Properties predicted by machine learning for possibly hypothetical materials (not calculations):

amorphous Ge$_{49}$As$_{20}$Se$_{31}$ (at.%); ML-r2SCAN+rVV10 (remark: a learned potential made the glass); E$_{form}$ -0.01 eV atom⁻¹
Ga7SbSe20 (Cm); ML-r2SCAN and r2SCAN+rVV10; static ε$_{r}$ 23.1
orthorhombic MgGeN$_{2}$(100) covered by cubic Cs$_{2}$TeCl$_{6}$(110); ML-r2SCAN+rVV10 with HSE06 band edges; ΔE$_{v}$ (film relative to the substrate) -0.83 eV
amorphous Zr67Cu33 oxide; ML-r2SCAN with HSE06's shift (remark: a learned potential made the glass; this method failed a lab check); predicted Tauc optical gap 4.24 eV
Ca$_{2}$MgZn (P2$_{1}$/m); ML-r2SCAN; shear modulus G 12.0 GPa
N15H11FO (Cc); ML-r2SCAN+rVV10; electron band mass 19.8 m₀
cubic LaAlO$_{3}$(100) on a monoclinic Gd$_{3}$BiO$_{3}$(100) substrate; ML-r2SCAN+rVV10 (remark: this method failed a lab check); work of separation W$_{sep}$ 1.88 J/m2
orthorhombic perovskite-structured YAlO$_{3}$(010) with an Al(111) overlayer; ML-r2SCAN+rVV10 (remark: this method failed a lab check); work of separation W$_{sep}$ 1.99 J/m2
CaH2P2O7 (C2/c), Y on Ca's site; ML-HSE06 (remark: further charges may be stable); E(0/−) - E$_{VBM}$ 6.26 eV
TiN (Pbcm), interchange of one N atom and one Ti atom, charge: 0; ML-r2SCAN; formation energy of a close antisite pair 12.24 eV
Ca4Cu2Ga3 (C2/m), (110) surface; ML-r2SCAN; electron work function 2.64 eV
amorphous Hf40Ni35Ta25 oxynitride with 47% N; ML-r2SCAN+rVV10 (remark: a learned potential made the glass); Young modulus 144 GPa
trigonal Ag2P4PdPtO14 (P-3), Ag(i) diffusion, ion charge: 2, path: the easiest; ML-r2SCAN on a learned potential's paths; migration barrier 0.53 eV
LaScO$_{3}$/BaGeO$_{3}$ interface grown on PbSnO$_{3}$(001); an ML model of a dielectric-dependent hybrid + SOC (remark: this method failed a lab check); ΔE$_{c}$ (second layer relative to the first layer) -4.04 eV
NaAcPo2 (R-3m); ML-r2SCAN+rVV10; hole effective mass m$_{h}$* 0.80 m₀
C$_{9}$H$_{13}$NO$_{3}$S$_{2}$ (Pmn2$_{1}$), temperature: 300; ML-r2SCAN+rVV10; direction-averaged phonon thermal conductivity of the isotopically pure crystal at 300 K from the Boltzmann transport equation with r2SCAN 1.27 W/(m K)
SrWN$_{3}$ (10$\bar{1}$) (P2$_{1}$/c); ML-r2SCAN; E$_{vac}$ − E$_{VBM}$ 3.95 eV
Ti2V2GaCo (F-43m); ML-r2SCAN; formation energy from the elements -0.23 eV atom⁻¹
Rb$_{7}$CoSb$_{2}$O$_{10}$ (Pmma); ML-r2SCAN; bulk modulus K 44.1 GPa
Li$_{6}$NCl$_{3}$ (Ibca), Cl on the N site; ML-HSE06 (remark: further charges may be stable); E(+/0) - E$_{VBM}$ 3.16 eV
BePtSe2 (#131), (114) surface; ML-r2SCAN; E$_{vac}$ − E$_{VBM}$ 5.66 eV
Mn$_{2}$C$_{3}$ (100) (I$\bar{4}$3d); ML-r2SCAN; electron work function 4.20 eV
amorphous As17S60Se23; ML-r2SCAN (remark: a learned potential made the glass); DC dielectric constant 6.70
DyZrC2 (R-3m); ML-r2SCAN; bulk modulus K 178 GPa
amorphous La$_{0.73}$Al$_{0.21}$Hf$_{0.06}$O$_{0.75}$N$_{0.52}$; ML-r2SCAN+rVV10 (remark: a learned potential made the glass); mass density 5.99 g/cm^3
K$_{0.5}$Ag$_{0.5}$TaO$_{3}$/YSc$_{0.25}$In$_{0.75}$O$_{3}$ interface grown on SrTiO$_{3}$(001); an ML model of a dielectric-dependent hybrid + SOC (remark: this method failed a lab check); ΔE$_{v}$ (first layer relative to the second layer) 0.24 eV
NbGe$_{2}$ contact on Ga$_{2}$AsP(001); ML-r2SCAN; γ$_{int}$ 1.14 J/m2
crystalline Ti3HfN4 on amorphous ZrO2; ML-r2SCAN (remark: a learned potential made the glass; this method failed a lab check); effective gate work function φ$_{m}$,eff 3.60 eV
CdBe$_{3}$AsSb$_{7}$ (P2$_{1}$); ML-HSE06; predicted bandgap 0.92 eV
TaNbRhPt (Pmmm); ML-r2SCAN; shear modulus G 113 GPa
Ag$_{2}$WS$_{4}$ (I$\bar{4}$2m), W on the S site, in the growth that favours it most; ML-r2SCAN+rVV10 with HSE06 band edges (remark: further charges may be stable); midgap formation energy 7.14 eV
Sr$_{2}$Si$_{3}$Ge$_{5}$ (021) (Ibam); ML-r2SCAN; surface formation energy 0.57 J/m2